Estimated by a model fitted to DFT

β-Ga2O3 (C2/m), (As_O + O_i) complex / ML-estimated DFT-HSE06 / binding energy of the complex for As_O^{4+} + O_i^{1+} ⇌ (As_O-O_i)^{5+} (positive if bound) 2.11 eV
romarchite (SnO), (Ti_Sn + V_O) complex / surrogate DFT-HSE06 / binding energy of the complex for Ti_Sn^{0} + V_O^{0} ⇌ (Ti_Sn-V_O)^{0} (positive if bound) -0.07 eV
3C-SiC (F-43m), Te on C's site next to interstitial Cl / ML-estimated DFT-HSE06 / binding energy of the complex for Te_C^{2+} + Cl_i^{1+} ⇌ (Te_C-Cl_i)^{3+} (positive if bound) -0.93 eV
bixbyite Sc2O3, diffusion of interstitial Sb, 1+ charge state / ML-predicted DFT-r2SCAN / migration barrier 1.38 eV
zircon-type ZrSiO4, diffusion of interstitial Ta, 3+ charge state / ML-predicted DFT-HSE06 / migration barrier 0.67 eV
alpha-quartz SiO2 (P3_221), (Sn_Si + V_Si) complex / surrogate DFT-HSE06 (remark: shallow levels aren't counted) / E(2−/4−) - E_VBM 5.72 eV
C (Fd-3m), Si migration by the vacancy mechanism, diamond-cubic, on C's site, paired with a vacancy of C, charge +1 / ML-estimated DFT-HSE06 / migration barrier 7.64 eV
Ge, (Be_Ge + Bi_Ge) complex / ML-DFT-HSE06 / binding energy of the complex for Fermi energy at the conduction band edge (positive if bound) 0.83 eV
zinc-blende GaAs (F-43m), Nb on Ga's site next to P on As's site / surrogate DFT-HSE06 / binding energy of the complex for Fermi energy at the valence band edge (positive if bound) -0.05 eV
ordered Hf0.5Zr0.5O2 (Pc), (Be_Hf + H_i) complex, ordered alloy phase / ML-DFT-HSE06 (remark: shallow levels aren't counted) / E(2+/1+) - E_VBM 0.62 eV
ferroelectric orthorhombic HfO2, (Ta_Hf + Co_i) complex / ML-predicted DFT-HSE06 / binding energy of the complex for neutral defects (positive if bound) 0.55 eV
AlAs (F-43m), Ga migration by the interstitial mechanism, zinc-blende, charge -1 / surrogate DFT-HSE06 / migration barrier 1.15 eV